Estimates, from a fitted model

Columns: ML-estimated thermal conductivity [W/(m K)]; ML-estimated formation enthalpy [eV atom⁻¹]; ML-estimated polycrystalline bulk modulus [gigapascals]; ML-estimated atomic volume [Å³]
YErYbSmSi4O14 = 3.5, -3.5, 147, 12.9
Nb2 Pd1 S6 = 13, -0.9, 51, 19.0
Eu0.92Sr0.08CuSb = 2.4, -0.8, 51, 25
Bi1 O5 Sr1 Ta1 = 1.3, -2.6, 95, 14.4
Ba3 La1 O6 Rh1 = 1.1, -2.7, 99, 16.8
Sb8Pb3S14.85Se0.15 = 0.77, -0.33, 30.5, 25
Au0.06Sn0.94H8C4I4 = 1.6, -0.07, 8.9, 18.8
Dy1 Te2 Tl1 = 0.9, -1.2, 32.7, 34
Ga0.71Mn0.29As = 7.5, -0.37, 67, 22
As2 Ca2 Zn1 = 2.1, -1.0, 53, 24
Pr0.08Ce0.92C0.82 = 2.3, -0.49, 74, 20
Bi1 Na1 O1 Se1 = 0.9, -1.1, 49.1, 21
Al0.58Ga0.42P = 29, -0.68, 88, 20
In3 La1 Mg6 Pt4 Sb1 = 23, -0.71, 82, 21
Ag21 As1 Fe3 S15 = 0.35, -0.22, 59, 19.5
Gd3 Nb1 O7 = 1.0, -3.6, 132, 13.6